Properties predicted by machine learning for materials that may not exist (not calculations):

Within ML-DFT (r2SCAN), the Gd_Hf–Hf_Gd double antisite in Gd2HfO8U (space group R-3m, No. 166) (charge: 0) is found to have a total energy change on exchanging the positions of two nearby atoms of 0.94 eV.
Within ML-DFT (r2SCAN), the Au_Sr–Sr_Au double antisite in AuNSr2 (space group Cmcm, No. 63) (charge: 0) is found to have a total energy change on exchanging the positions of two nearby atoms of 2.78 eV.
The Ti_Ga–Ga_Ti double antisite in GaS8Ti4 (space group F-43m, No. 216) (charge: 0) was studied in ML-DFT (r2SCAN), where its total energy change on exchanging the positions of two nearby atoms equals 0.91 eV.
Within ML-DFT (r2SCAN), the Ti_Ga–Ga_Ti double antisite in GaTi2 (space group Pnma, No. 62) (charge: 0) is found to have a total energy change on exchanging the positions of two nearby atoms of 1.66 eV.
The Cu_Al–Al_Cu double antisite in copper(I) aluminate (space group P6_3/mmc, No. 194) (charge: 0) was studied in ML-DFT (r2SCAN), where its total energy change on exchanging the positions of two nearby atoms equals 3.84 eV.
The Cu_Co–Co_Cu double antisite in Co5CuV2 (space group I4/mmm, No. 139) (charge: 0) was studied in ML-DFT (r2SCAN), where its total energy change on exchanging the positions of two nearby atoms equals -0.18 eV.
The Si_La–La_Si double antisite in La5Si3 (space group P6_3/mcm, No. 193) (charge: 0) was studied in ML-DFT (r2SCAN), where its total energy change on exchanging the positions of two nearby atoms equals 3.67 eV.
Ga and Mn on each other's sites in Mn3Ga2S2 (space group R-3m) (charge: 0) was studied in ML-DFT (r2SCAN), where its total energy change on exchanging the positions of two nearby atoms equals 1.48 eV.
The Al_Ti–Ti_Al double antisite in titanium trialuminide (space group I4/mmm, No. 139) (charge: 0) was studied in ML-DFT (r2SCAN), where its total energy change on exchanging the positions of two nearby atoms equals 2.28 eV.
Within ML-DFT (r2SCAN), the Ta_Ir–Ir_Ta double antisite in Ir3Ta2 (space group Immm, No. 71) (charge: 0) is found to have a total energy change on exchanging the positions of two nearby atoms of 1.18 eV.
Li and Te on each other's sites in LiIn2AsTe2 (space group I-4m2) (charge: 0) was studied in ML-r²SCAN+rVV10, where its total energy change on exchanging the positions of two nearby atoms equals 2.58 eV.
The Mg_Cd–Cd_Mg double antisite in Cd3Mg3O12Se2 (space group Ia-3d, No. 230) (charge: 0) was studied in ML-DFT (r2SCAN), where its total energy change on exchanging the positions of two nearby atoms equals 0.66 eV.